Output of a DFT surrogate (not first-principles results):

LiTi2S4 (P-3m1) by ML-r2SCAN → lowest plasmon 1 eV
CuAg2SnPt3S3O3 (Cm) by ML-r2SCAN+rVV10 → lowest plasmon 14 eV